FeMnAu (space group No. 74); ML-r²SCAN; d ln M/d ln V 0.4
pyrochlore thallium iridate; ML-r²SCAN; d ln M/d ln V 1.1
VFeCrO4 (space group No. 12); ML-r2SCAN+U; d ln M/d ln V 0.2
W2CuRh4Ni (space group No. 189); ML-r²SCAN; d ln M/d ln V 5.6
CsSrGaCoGeF7 (space group C2/c); ML-r²SCAN; d ln M/d ln V 0.0
Rh6Co5Si (space group No. 123); ML-r²SCAN; d ln M/d ln V 0.5
TiCoAs2 (space group Pmn21); ML-r²SCAN; d ln M/d ln V 3.8
Al4DyFe5 (space group No. 123); ML-r²SCAN (remark: 4f moments left out); d ln M/d ln V 0.9
Hf6Al3CuNi2 (space group P4mm); ML-r²SCAN; d ln M/d ln V 2.7
GaCo2SrO (space group No. 63); ML-r²SCAN; d ln M/d ln V 0.9
Zn7Mo6 (space group No. 166); ML-r²SCAN; d ln M/d ln V 6.0